# A fitted model's guesses for real and hypothetical materials (not first-principles results)

[ML-r2SCAN+rVV10] C4N4Te3 [P21/m], (10-1)-oriented surface: surface formation energy = 0.18 J/m^2
[ML-r2SCAN+rVV10] ZnP2O4 [P21/c], (001)-oriented surface: surface formation energy = 0.20 J/m^2
[ML-r2SCAN+rVV10] KRbSnBr6 [P1], (03-1) surface: surface formation energy = 0.17 J/m^2
[ML-r2SCAN meta-GGA] Y4Fe2InGe4 [C2/m], (20-1) surface: surface formation energy = 1.07 J/m^2